Rough figures, taken from calculations and perturbed at random.

Question: For N_O–Y_Ge in alpha-quartz GeO₂ (P3₁21, #152) (remark: N_O–Y_Ge can rearrange into a lower defect), what is the (-/2-) double acceptor level above the valence band in approximate PBE0? Answer: 4.40 eV.
The short answer is that the approximate PBE0 (+/0) donor level above the valence band for La_Hf–Zr_Hf in ferroelectric orthorhombic HfO₂ (remark: the host may rearrange around La_Hf–Zr_Hf(+1)) is 0.7 eV.
The short answer is that the approximate HSE06 (2+/+) double donor level above the valence band for Si on B's site next to Si on B's site in h-BN (P63/mmc) is about 2.28 eV.
The approximate PBE0 number for the (-/3-) transition level above the valence band of La_Hf–Sr_Hf in HfZrO₄ (Pc, #7, compositionally ordered alloy) (remark: the host may rearrange around La_Hf–Sr_Hf(-1)) is about 1.8 eV.
For Mn_Ga in wurtzite GaN, we find the approximate r²SCAN (2+/+) double donor level above the valence band to be about 0.2 eV.
Density functional theory with approximate HSE06 puts the (+/0) donor level above the valence band for P on Si's site next to a vacancy of Si in diamond cubic Si (Fd-3m) at about -0.20 eV.
Our approximate r²SCAN estimate of the (4-/6-) transition level above the valence band for a vacancy of Hf next to a vacancy of O in HfZrO4 (Pc, an ordered alloy) (remark: v_Hf–v_O(-4) may not be converged; v_Hf–v_O(-6) may not be converged) is 4.82 eV.
Note that the approximate PBE0 (0/-) acceptor level above the valence band for Li_Al–Zn_Al in wurtzite AlN (P6₃mc, #186) is about 0.89 eV.
For a system consisting of Na_Zn–V_Zn in B4 ZnO (remark: the host may rearrange around Na_Zn–v_Zn(0)), the approximate PBE0 (0/2-) transition level above the valence band is about 1.5 eV.
Method: approximate HSE06; property: (+/0) donor level above the valence band; structure: Zr on Sc's site next to a vacancy of O in cubic Sc2O3 (Ia-3); value: 4.51 eV.
Based on approximate r²SCAN, the (-/2-) double acceptor level above the valence band for Be_C–O_C in cubic diamond (C) is estimated at 3.73 eV.
For B_Ge–Hᵢ in diamond-cubic Ge (Fd3̄m, #227) (remark: at or just beyond a band edge in HSE06), the approximate r²SCAN (0/2-) transition level above the valence band is about 0.59 eV.
In the approximate PBE0 description of N_O–Liᵢ in monoclinic HfO₂ (remark: N_O–Li_i(+5) may not be converged), the (5+/3+) transition level above the valence band is 2.1 eV.
System: N_O in zircon-type HfSiO₄; functional: approximate HSE06; (2+/+) double donor level above the valence band: about 1.27 eV.
The predicted (2-/3-) triple acceptor level above the valence band for V_Si in sinoite (Si₂N₂O) (remark: the host may rearrange around v_Si(-2); v_Si(-3) may not be converged; v_Si can rearrange into a lower defect), using approximate PBE0, is 3.82 eV.
Approximate r²SCAN puts the (0/-) acceptor level above the valence band for Al on Si's site next to a vacancy of C in 4H-SiC (P63mc) at 1.60 eV.
The predicted (-/3-) transition level above the valence band for C_Al–Oᵢ in α-Al₂O₃ (R3̄c, #167), using approximate r²SCAN, is 4.58 eV.
